According to ML-HSE06, KTaW2Se6 in P-62m has a predicted band gap Eg of 1.69 eV.
According to ML-r2SCAN+rVV10, P6/mmm VB2(10-12)/P-3m1 La2O3(0001) (remark: this method failed a lab check) has an ideal work of separation (W_sep) of 1.99 J/m^2.